# Neural-network predictions for possibly hypothetical materials

Task: estimate the ML-r2SCAN+U result for Zn3Cd6Sn2O14 in P1.
Answer: electron band mass 0.41 m₀

Q: What does ML-r2SCAN+rVV10 with HSE06 band edges give for Al vacancy in ZnAl2Te4 in I-4 (remark: further charges may be stable)?
A: The (0/1+) level relative to the valence band maximum is 0.50 eV.

Task: estimate the ML-r²SCAN result for Ti3P2 in Pmn2_1.
Answer: E_f -1.25 eV/atom

Q: What does ML-r2SCAN+rVV10 give for gold dissolved at low concentration in Bi in R-3m?
A: The solution energy referenced to the solute's elemental chemical potential is 0.82 eV.

Task: estimate the ML-HSE result for the (110) surface of ZnGaON in Pca21 (from the bulk band edges).
Answer: ionization energy 6.59 eV

Q: What does ML-r2SCAN+U give for NaCoCuF6 in P312?
A: The estimated VBM–CBM gap is 1.67 eV.

Task: estimate the ML-r²SCAN result for Ca3Tb2GeS4 in Cm.
Answer: shear modulus of elasticity 45.0 GPa

Task: estimate the ML-HSE result for CaY2Se4 (100) in I-42d (from the bulk band edges).
Answer: ionization energy 5.19 eV